According to ML-DFT (r2SCAN), Mn9W2Zr [No. 8] has a resistivity times mean free path along worst axis of 45.1 ×10⁻¹⁶ Ω m².
According to ML-DFT (r2SCAN), Al5Co4Si [No. 12] has a Young's modulus of 223 GPa.